Learned estimates of DFT results:

Crystal  Symmetry  System  Theory  Remark  Result
Pr7Am2C3I16  P-1, #2  -  ML-r²SCAN+rVV10  -  K0 20.6 GPa
yttrium oxyfluoride (YOF)  R-3m, #166  -  ML-r2SCAN  -  hole effective mass 2.96 m0
SrLa5BiS7  P1, #1  (1-10) face, from the bulk band edges  ML-r²SCAN+rVV10  -  ionization energy 4.19 eV
Rb2UO4  I4/mmm  Nb on U's site  ML-r²SCAN with HSE06 band edges  further charges may be stable  charge-state transition level (0/-) referenced to the VBM 1.57 eV
Sr3Ca on amorphous ZrO2  -  -  ML-r2SCAN  a learned potential made the glass  W_sep (unrelaxed) 3.11 J m-2
CsNiO2F  Cmcm  -  ML-r2SCAN  -  E_form -1.57 eV atom⁻¹
P63/mmc InGaO3(0001) on I4/mmm Bi2O2Se(101)  -  -  ML-r²SCAN+rVV10 with HSE06 band edges  -  valence band offset of InGaO3 with respect to Bi2O2Se -2.66 eV
Bi2S6O21  P-1, #2  (11-1) face, from the bulk band edges  ML-HSE06  -  ionization energy 9.80 eV
Ta2NbC2  C2/c, #15  (110) face  ML-r2SCAN  -  surface formation energy 2.91 J m-2
Ba2HgF6  Immm, #71  -  ML-HSE06  -  predicted Eg 5.00 eV
Cd0.8125Zn0.1875Se–GaP0.5As0.5 heterointerface grown on GaSb(110)  -  -  ML-HSE06 + SOC  this method failed a lab check  conduction band offset of GaAs0.5P0.5 with respect to Zn0.1875Cd0.8125Se -0.13 eV
amorphous zirconium hafnium oxynitride (Zr0.53Hf0.47O1.286N0.476)  -  -  ML-r²SCAN+rVV10  a learned potential made the glass  elastic modulus (E) 154 GPa
Sr4AuBi2  R-3m  -  ML-r²SCAN, quasi-harmonic to first order  -  r²SCAN orientation-averaged coefficient of linear thermal expansion at 300 K 19.9 ×10⁻⁶ K⁻¹
La2MgIr3O9  P21/c, #14  -  ML-r2SCAN  -  predicted Eg 0.00 eV
PdPt3  Pm-3m  -  ML-r2SCAN  -  modulus of rigidity (G) 61 GPa
strontium orthogermanate (Sr2GeO4)  Fddd, #70  Ga_O, in the growth that favours it most  ML-r²SCAN with HSE06 band edges  further charges may be stable  formation energy ΔEf with the Fermi level at the center of the bandgap 3.51 eV
Ba3Sc2Ag3BiTe9  Cmcm  -  ML-HSE06  -  predicted Eg 1.11 eV
CTAS (CTAS)  -  W_Ta  ML-HSE06  further charges may be stable  charge-state transition level (0/-) referenced to the VBM 4.87 eV
ordered In0.25Al0.75N  P3m1, #156  N_In  ML-DD-RSH-CAM  further charges may be stable  charge-state transition level (+/0) referenced to the VBM 1.92 eV
titanium (Ti)  P63/mmc, #194  dilute Cu impurity  ML-r2SCAN  -  heat of solution with respect to the pure elemental solute 0.38 eV
TiGeO4  Cmmm  Al on Ti's site  an ML model of the study of a defect (r²SCAN, against HSE06's band edges)  further charges may be stable  defect formation energy (DFE) with EF at the center of the band gap, under defect-favoring growth conditions 0.43 eV
Al2Cu4Sn8B6As15P5  C2, #5  -  ML-r2SCAN  -  E_form -0.13 eV atom⁻¹
Ho6PuTe5S2  P-3m1, #164  -  ML-r²SCAN+rVV10  4f levels left out  predicted Eg 0.00 eV
MgCd3S4  P-43m  interstitial S  ML-HSE06  further charges may be stable  charge-state transition level (+/0) referenced to the VBM 0.58 eV
amorphous Si67Sb4Te29  -  -  ML-r²SCAN+rVV10  a learned potential made the glass  formation energy relative to the pure elements 0.13 eV atom⁻¹
Zn2Ag9AuF16  C2221, #20  -  ML-r2SCAN  -  predicted Eg 0.44 eV
Bi3AsSe6  P21/m, #11  -  ML-r²SCAN+rVV10  -  me* 0.268 m0
a-ZrO2 covered by crystalline CuZn  -  -  ML-r2SCAN  a learned potential made the glass  W_sep (unrelaxed) 0.85 J m-2
LiY2W2SeO7  P2/m, #10  -  ML-GW (G₀W₀@HSE06)  -  predicted Eg 1.78 eV
Ga2AsSb(001)–MgIn interface  -  -  ML-r²SCAN with HSE06 band edges  this method failed a lab check  n-type barrier height -0.01 eV
sulfur in nickel at 400 K  -  -  ML-r2SCAN  -  ΔG_seg (bulk → GB) -1.29 eV
Sn4WSe2O11  P21/m, #11  V_O  ML-HSE06  further charges may be stable  charge-state transition level (0/-) referenced to the VBM 2.25 eV